Machine-learning estimates, not calculations

| compound | space group | case | functional | result |
|---|---|---|---|---|
| zinc-blende GaAs | F-43m | N on As's site next to Sc on Ga's site | surrogate HSE06 hybrid DFT | Eb for neutral pair from neutral constituents (positive means attraction) 0.54 eV |
| monoclinic ZrO₂ | - | pair made of an Al atom occupying a Zr lattice site and a Zn atom occupying a Zr lattice site | ML-estimated HSE06 hybrid DFT | Eb for neutral pair from neutral constituents (positive means attraction) 1.29 eV |
| wurtzite ZnO | - | pair made of an Al atom occupying a Zn lattice site and an interstitial Cr atom | estimated HSE06 hybrid DFT | Eb for (Al_Zn-Crᵢ)• formed from Al_Zn• + Crᵢ× (positive means attraction) -0.02 eV |
| anatase (TiO₂) | - | pair made of a Hf atom occupying a Ti lattice site and a Ti interstitial | ML-HSE06 hybrid DFT | Eb for Fermi level at the host's own trapped hole's level (positive means attraction) 0.07 eV |
| cassiterite (SnO₂) | - | pair made of a La atom occupying a Sn lattice site and a Mg atom occupying a Sn lattice site | surrogate HSE06 hybrid DFT | Eb for (La_Sn-Mg_Sn)′′′ formed from La_Sn′ + Mg_Sn′′ (positive means attraction) -0.67 eV |
| HfO2 | Pca21 | Be on Hf's site next to O on Hf's site | estimated HSE06 hybrid DFT | Eb for (Be_Hf-O_Hf)′′′ formed from Be_Hf′′ + O_Hf′ (positive means attraction) 0.56 eV |
| 4H-SiC | - | pair made of an Al atom occupying a Si lattice site and a Ta atom occupying a C lattice site | surrogate HSE06 hybrid DFT | Eb for EF at the CBM (positive means attraction) 0.16 eV |
| α-SnO | - | pair made of an interstitial C atom and an interstitial F atom | ML-estimated HSE06 hybrid DFT | Eb for (Cᵢ-Fᵢ)• formed from Cᵢ•• + Fᵢ′ (positive means attraction) 1.08 eV |
| β-Si₃N₄ | - | pair made of a Re atom occupying a Si lattice site and a Zr atom occupying a Si lattice site | surrogate HSE06 hybrid DFT | Eb for neutral pair from neutral constituents (positive means attraction) 0.41 eV |
| diamond-cubic Ge | - | pair made of a substitutional Al dopant and a substitutional Mg dopant | estimated HSE06 hybrid DFT | Eb for (Al_Ge-Mg_Ge)′ formed from Al_Ge′ + Mg_Ge′′ + 2 h⁺ (positive means attraction) -0.15 eV |
| alpha-Al₂O₃ | - | pair made of a Ti atom occupying an Al lattice site and a W atom occupying an Al lattice site | estimated HSE06 hybrid DFT | Eb for (Ti_Al-W_Al)••• formed from Ti_Al• + W_Al•• (positive means attraction) -0.78 eV |
| w-AlN | - | pair made of a B atom occupying an Al lattice site and a Mn atom occupying an Al lattice site | surrogate HSE06 hybrid DFT | Eb for EF at the VBM (positive means attraction) -0.08 eV |